Approximate values from a learned model for materials that may not exist

ML-DFT (r2SCAN) run on TiTaGe2Bi2 in P4mm finished: solar absorptance at zero transmittance = 46.4 %
ML-r²SCAN shifted to the HSE06 gap run on trigonal HfO₁₂P₄ in P3m1 finished: estimated blueshift of the absorption onset from the bandgap = 0.177 eV
ML-r²SCAN+rVV10 run on hexagonal Sr₂Y in P6₃/mmc finished: average volume per atom = 44.3 A^3/atom
ML-DFT (r2SCAN) run on Ta3MnAu in I4mm finished: optical reflectivity R at 550 nm = 56.3 %
ML-r²SCAN+rVV10 run on triclinic B₁₃CMgNa in P1̄ finished: density = 2.68 g/cc
ML-DFT (r2SCAN) run on V6Cr7 in R-3m finished: plasma frequency along the direction where it is highest = 2.97 eV
ML-hybrid DFT (HSE06) run on monoclinic KMoO₈S₂ in C2/m finished: birefringence = 0.047
ML-r²SCAN+rVV10 with HSE06 band edges run on KNO₃ (112̄0) (R3m)/SnO₂ (100) (P4₂/mnm) stack finished: band offset CBM(film) − CBM(substrate) = 1.98 eV